Neural-network predictions (not simulated directly):

When YCaNi₂Al [Imm2] is calculated with ML-r²SCAN, the Young's modulus E is 89 GPa.